{"compound": "monoclinic TbYMg3V", "space_group": "C2", "method": "ML-HSE06 hybrid DFT", "remark": "4f levels left out", "predicted energy gap [eV]": 0.0}
{"compound": "tetragonal CaHfFeCrO6", "space_group": "P-4m2", "method": "ML-HSE06 hybrid DFT", "predicted energy gap [eV]": 3.2}